LuSr2SbO6 (space group P21/c, monoclinic) was studied in ML-r2SCAN meta-GGA, where its universal anisotropy index equals 0.084.

Within ML-r2SCAN meta-GGA, Sn4Ag3MgNd2 (space group P-4m2, tetragonal) is found to have a universal anisotropy index of 0.261.

Ni9Ta2La (space group R-3m, rhombohedral) was studied in ML-r2SCAN meta-GGA, where its universal anisotropy index equals 0.193.

Within ML-r2SCAN meta-GGA, Au2Mg9Sr (space group I41/amd, tetragonal) is found to have a universal anisotropy index of 0.243.

Sc4SiTe3 (space group I4/mmm) was studied in ML-r2SCAN meta-GGA, where its universal anisotropy index equals 0.69.

Within ML-r2SCAN+rVV10, C40Cl24F4N2O8Rh2 (space group P-1, triclinic) is found to have a universal anisotropy index of 3.1.

CeAgCaF6 (space group P42nm, tetragonal) was studied in ML-r2SCAN meta-GGA, where its universal anisotropy index equals 3.5.

Within ML-r2SCAN meta-GGA, Co5CrEu6 (space group I212121, orthorhombic) is found to have a universal anisotropy index of 0.56.

Within ML-r2SCAN meta-GGA, Sn9Rh2Pb2O13 (space group P-4m2) is found to have a universal anisotropy index of 1.78.

Mn3TeS2 (space group P-3m1, trigonal) was studied in ML-r2SCAN+rVV10, where its universal anisotropy index equals 0.280.

Within ML-r2SCAN meta-GGA, CuYCaLiC (space group R-3m, rhombohedral) is found to have a universal anisotropy index of 1.92.

Within ML-r2SCAN+rVV10, CdTe2 (space group Immm, orthorhombic) is found to have a universal anisotropy index of 1.44.

Within ML-r2SCAN meta-GGA, Na5GdMo4O16 (space group I41/a) is found to have a universal anisotropy index of 0.131.

Within ML-r2SCAN meta-GGA, NiGe4 (space group P4/nbm, tetragonal) is found to have a universal anisotropy index of 0.70.

Within ML-r2SCAN meta-GGA, RhPt3Cu2Ga2Sc2 (space group P-4m2, tetragonal) is found to have a universal anisotropy index of 1.66.

GaCdAsO (space group R3m, rhombohedral) was studied in ML-r2SCAN meta-GGA, where its universal anisotropy index equals 0.81.